Neural-network predictions for possibly hypothetical materials (not first-principles results)

Crystal	Space group	Theory	Estimated band gap [eV]
BaAl2O4	P63/mcm, hexagonal	ML-HSEsol	5.5
ordered Li0.875Rb0.125Ag4F5	P4, tetragonal	ML-G0W0 with spin-orbit coupling	1.8
Mg3TaSnIr3O10	P212121, orthorhombic	ML-HSE	2.3
NaScGaZr2N5	R3m, rhombohedral	ML-HSE	1.8
Sr3Zn6Sn2Ga3	P21	ML-HSE	0.0
K4Tl2O	R-3m	ML-HSE	0.0
RbSi16Se7S16	Pmm2, orthorhombic	ML-HSEsol	0.8
Nb2Mn3Pt	P63/mmc	ML-HSE	0.0
AlVGaO4	Imma	ML-HSE	2.2
Mg2PdO4	Imma, orthorhombic	ML-HSE	2.4
Cu3NiO6	Ibca, orthorhombic	ML-HSE	0.4
Cr3SbHI3Br8	P21	ML-HSE	1.7
Ta3Cu3MnSi2	P-62m	ML-HSE	0.0
Na3AsS3	C2/c, monoclinic	ML-DD-r²SCANH with spin-orbit coupling	3.9
Ba3Ga2N4	Pnna, orthorhombic	ML-evGW0	2.8
Na7Ni8Sn4Bi4	I-4m2, tetragonal	ML-HSE	0.0